Neural-network predictions for materials that may not exist (not first-principles results).

CsHF2 (space group I4/mcm) by ML-r2SCAN+rVV10 shifted to the HSE06 gap => refractive index at 589 nm (across c) 1.44